Rough figures, taken from calculations and perturbed at random

Compound & Space group & Case & Theory & Binding energy with the Fermi level at mid-gap [eV] \\
\hline
diamond cubic Si & Fd-3m & substitutional Bi on the Si sublattice beside Au in place of one Si atom & approximate HSE06 & 0.53 \\